{"compound": "LaNi2RuB", "space_group": "P-1", "method": "ML-r2SCAN meta-GGA", "resistivity ρ at 300 K [μΩ·cm]": 41.3}
{"compound": "K2Cr2UTe6", "space_group": "C2/m", "method": "ML-HSE06 hybrid DFT", "E_f [eV per atom]": -0.90}